Estimates, from a fitted model

Columns: ML-estimated elastic constant C44 [GPa]; ML-estimated Debye temperature θ_D [K]; ML-estimated atomic volume [Å³]
Si2Pt | 64, 361, 15.5
Mn0.93Ni0.07 | 109, 434, 12.6
Mo0.4V0.6 | 44.3, 393, 14.4
Al2FeSe4 | 20.7, 247, 23
Ca2.99Mg0.01Fe1.96B0.04Si3O12 | 82, 723, 11.0
Pt3Ni | 108, 284, 14.1
ZnCs2C2I4Cl4 | 4.43, 108, 36
VIrNb | 100, 359, 15.2
V0.64B0.36 | 200, 825, 10.3